| formula | space group | system | method | remark | result |
|---|---|---|---|---|---|
| Li₃NbBi₂ | Cm, No. 8 | - | ML-DFT-r2SCAN | - | density of states at the Fermi level with spin-orbit coupling 0.259 per eV per atom |
| Sc₄AlZn₄In | P-1, No. 2 | - | ML-DFT-r2SCAN | - | reflectivity at 450 nm 44.2 % |
| MgCoSnF₆ | P4₂nm, No. 102 | - | ML-r2SCAN+U shifted to the HSE06 gap | - | Abbe coefficient 34.7 |
| MnCu12Bi3 | P3 | - | ML-DFT-r2SCAN | - | worst-axis ρ0λ 25.6 ×10⁻¹⁶ Ω m² |
| ScPd₂La | Fm-3m, No. 225 | - | ML-DFT-r2SCAN | - | Fermi-level density of states 0.699 per eV per atom |
| YNbO₄ (yttrium niobate) | I4₁/amd, No. 141 | - | ML-r2SCAN + SOC | - | hole-band spin splitting 0.00 meV |
| Rh₃Sb₂ | P-3m1, No. 164 | - | ML-DFT-r2SCAN | - | Young's modulus 150 GPa |
| NiPdRh₂O₆ | R3, No. 146 | - | ML-r2SCAN+U | - | E(VB) − E(VB−1) in the spin channel of the valence-band maximum 0.008 eV |
| Sr2MnAlCo2 | Fd-3m | - | ML-DFT-r2SCAN | - | elastic tensor component C12 24 GPa |
| Ra6BiAl(BO3)6 | R-3 | at 300 K | ML-DFT-r2SCAN | - | ρc_v 1.99 MJ/(m³ K) |
| glassy Ti₁₂.₆Hf₈.₂Zr₈.₂Al₅.₁O₆₅.₈ | - | - | ML-r2SCAN+rVV10 | a learned potential made the glass | mean cation coordination number 5.94 |
| Ba₄Mn₂TaPAu₁₁F | I4mm, No. 107 | - | ML-DFT-r2SCAN | - | Young's modulus 62 GPa |